Task: estimate the ML-r2SCAN result for amorphous SiO2/HfO2 with an oxide layer of 75% P and 25% La (remark: a learned potential made the glass; this method failed a lab check; the HfO2 is largely crystalline).
Answer: threshold voltage shift -0.541 V

Q: What does ML-r2SCAN+rVV10 give for RuO2(100)/Ni2Si(101) (remark: this method failed a lab check)?
A: The work of separation W_sep is 2.62 J m-2.

Q: What does ML-r2SCAN give for CuHgZrO4 (space group Imma, No. 74)?
A: The estimated Eg is 0.94 eV.

Task: estimate the ML-r2SCAN result for ScTaTi6 (space group P4/mmm, No. 123).
Answer: estimated Eg 0.00 eV

Q: What does ML-HSE06 give for Y2In3N5 (space group R3m, No. 160)?
A: The high-frequency dielectric constant ε∞ is 6.80.

Task: estimate the ML-r2SCAN+rVV10 result for the (10-11) face of K2PdS (space group P63/mmc, No. 194).
Answer: E_vac − E_VBM 1.97 eV

Q: What does ML-r2SCAN give for ordered K0.5Na0.5YI4 (space group P2/m, No. 10)?
A: The estimated Eg is 3.02 eV.

Q: What does ML-r2SCAN give for K2PdGeF8 (space group P-1, No. 2)?
A: The hole effective mass mh* is 19.7 mₑ.

Q: What does ML-r2SCAN give for the (02-3) face of Sr2CuF8 (space group P-1, No. 2)?
A: The E_vac − E_VBM is 8.42 eV.

Task: estimate the ML-HSE06 with spin–orbit coupling result for In0.75Ga0.25As0.375P0.625/GaSb0.1875As0.8125 on a (001) InP substrate (remark: this method failed a lab check).
Answer: CBO (second layer − the first layer) 0.04 eV

Q: What does ML-r2SCAN+rVV10 give for ordered Cs2.5Rb0.5InPAs (space group I212121, No. 24)?
A: The shear modulus of elasticity is 8.1 GPa.

Q: What does ML-r2SCAN give for oxygen in palladium at 500 K?
A: The intergranular segregation free energy is -0.58 eV.

Q: What does ML-r2SCAN+rVV10 give for neutral Vac_Br in K4Ag3Br10 (space group I4/mmm, No. 139) (Br-rich)?
A: The energy of formation is 0.54 eV.

Task: estimate the ML-r2SCAN result for Y4LuGa3O12 (space group P-1).
Answer: directionally averaged lattice thermal conductivity κl at 300 K for a monoisotopic composition (Peierls–Boltzmann equation, r2SCAN) 5.7 W/mK

Q: What does ML-HSE06 give for RbKGeS3 (space group C2/m, No. 12)?
A: The estimated Eg is 3.35 eV.

Task: estimate the ML-r2SCAN result for LiTaWO6 (space group P-1).
Answer: hole effective mass mh* 3.9 mₑ

Q: What does ML-r2SCAN+D3 give for a-As0.44Se0.38S0.11Te0.07 (remark: a learned potential made the glass)?
A: The ΔE_form is -0.01 eV atom⁻¹.

Q: What does ML-r2SCAN give for Li2Cd2O3 (space group R-3m, No. 166) (temperature: 300)?
A: The directionally averaged lattice thermal conductivity κl at 300 K for a monoisotopic composition (Peierls–Boltzmann equation, r2SCAN) is 5.5 W/mK.

Task: estimate the ML-r2SCAN result for Rh4Zn3Ge (space group P4/mmm, No. 123).
Answer: shear modulus of elasticity 91 GPa

Task: estimate the ML-r2SCAN+rVV10 with HSE06 band edges result for Cu2O(110) grown on NaYS2(0001).
Answer: VBO (film − the substrate) 1.45 eV

Q: What does ML-HSE06 give for the (10-11) face of SrSb2Te4 (space group R-3m, No. 166) (from the bulk band edges)?
A: The E_vac − E_VBM is 4.86 eV.

Task: estimate the ML-r2SCAN+rVV10 result for a-Y0.34Te0.3W0.3Pb0.06O2.07 (remark: a learned potential made the glass).
Answer: per-atom formation energy -2.43 eV atom⁻¹

Q: What does ML-r2SCAN+rVV10 give for Cd2SnTe3 (space group C2/m, No. 12)?
A: The estimated Eg is 0.80 eV.

Q: What does ML-HSE06 with spin–orbit coupling give for Si0.5Ge0.5/Si0.84375Ge0.125Sn0.03125 on Si0.5Ge0.5(001) (remark: this method failed a lab check)?
A: The VBO (first layer − the second layer) is 0.17 eV.